A fitted model's guesses (not calculations)

When Hf4Pd3SrO12 (space group Im-3, cubic) is calculated with ML-DFT-r2SCAN, the mass per unit volume is 9.02 g cm⁻³.
We ran ML-DFT-r2SCAN on ZrCoNiPt (space group F-43m) and found that its absorption cross section per unit volume of a small sphere in water from 700 to 1350 nm is 3.81 μm²/μm³.
We ran ML-DFT-r2SCAN on Y3V4Pd (space group Pmmm, orthorhombic) and found that its rms Fermi velocity ⟨v_F²⟩^(1/2) is 2.08 ×10⁵ m/s.
When KGaS2 (space group I-42d) (at 300 K) is calculated with ML-r²SCAN+rVV10, the phonon frequency below which 50% of the heat is carried is 47.7 cm⁻¹.
When CaNb6Sn6 (space group Immm) is calculated with ML-DFT-r2SCAN, the lowest bare plasma energy over all polarisations is 2.01 eV.
When Fe2Al2YTeO11 (space group P-1, triclinic) is calculated with ML-DD-r²SCANH with spin-orbit coupling, the DD-r2SCANH minimum direct gap minus fundamental gap is 0.047 eV.
We ran ML-r²SCAN+rVV10, against HSE06's band edges on interstitial H (H_i) in MgTe (space group P63mc, hexagonal) and found that its depth of the defect's deepest level from the nearer band edge is 1.46 eV.
When Zn4Pd4La3 (space group C2/m, monoclinic) is calculated with ML-DFT-r2SCAN, the electronic DOS at the Fermi energy is 0.565 per eV per atom.